{"compound": "NbHfB4 (10-12) surface", "space_group": "P6/mmm, hexagonal", "method": "an ML model of the study of adsorption in HSE06 (starting from r²SCAN's structures)", "adsorption energy of Cl by HSE06 [eV]": -1.84}
{"compound": "Zn2IrRu (001) surface", "space_group": "Pmma, orthorhombic", "method": "ML-DFT (r2SCAN)", "adsorption energy of NH3 by r2SCAN [eV]": -0.69}
{"compound": "W2B (310) surface", "space_group": "I4/mcm, tetragonal", "method": "an ML model of the study of adsorption in HSE06+D4 (starting from r²SCAN+rVV10's structures)", "adsorption energy of O by HSE06+D4 [eV]": -2.00}
{"compound": "Re2La (100) surface", "space_group": "I41/amd, tetragonal", "method": "an ML model of the study of adsorption in HSE06+D4 (starting from r²SCAN's structures)", "adsorption energy of CO by HSE06+D4 [eV]": -3.20}
{"compound": "GaZnThGe (0001) surface", "space_group": "P-3m1, trigonal", "method": "ML-RPBE", "adsorption energy of O by RPBE [eV]": -0.58}
{"compound": "IrThGe (112) surface", "space_group": "I41md, tetragonal", "method": "ML-RPBE", "adsorption energy of H by RPBE [eV]": -0.57}
{"compound": "Al3CoGe8 (100) surface", "space_group": "Pm-3m, cubic", "method": "ML-DFT (r2SCAN)", "adsorption energy of H by r2SCAN [eV]": -0.12}
{"compound": "Y3GaGe3Pt8 (101) surface", "space_group": "I41md, tetragonal", "method": "ML-RPBE", "adsorption energy of H by RPBE [eV]": -0.37}
{"compound": "Ir3Ga6Mg2Tb (20-21) surface", "space_group": "P3m1, trigonal", "method": "ML-RPBE", "adsorption energy of H by RPBE [eV]": -0.41}
{"compound": "ScAsSe", "space_group": "I4/mmm", "system": "(107) surface", "method": "an ML model of the study of adsorption in HSE06+D4 (starting from r²SCAN's structures)", "adsorption energy of CO by HSE06+D4 [eV]": -0.69}
{"compound": "Sn6Co6Y (0001) surface", "space_group": "P6/mmm, hexagonal", "method": "ML-DFT (r2SCAN)", "adsorption energy of Cl by r2SCAN [eV]": -1.30}
{"compound": "Ga16Sb14Mo3N4", "space_group": "P-3m1", "system": "(10-15) surface", "method": "ML-BEEF-vdW, on RPBE's structures", "adsorption energy of O by BEEF-vdW [eV]": -0.22}
{"compound": "LaYO (011) surface", "space_group": "Immm, orthorhombic", "method": "an ML model of the study of adsorption in HSE06 (starting from r²SCAN's structures)", "adsorption energy of OH by HSE06 [eV]": -2.51}
{"compound": "Mg2AlHf", "space_group": "P4/mmm", "system": "(110) surface", "method": "an ML model of the study of adsorption in HSE06 (starting from r²SCAN's structures)", "adsorption energy of CO by HSE06 [eV]": -2.34}
{"compound": "CsZr4N5", "space_group": "R-3m", "system": "(0001) surface", "method": "ML-DFT (r2SCAN)", "adsorption energy of CH3 by r2SCAN [eV]": 0.67}
{"compound": "CoBi", "space_group": "Pnma", "system": "(210) surface", "method": "ML-BEEF-vdW, on RPBE's structures", "adsorption energy of Cl by BEEF-vdW [eV]": -0.76}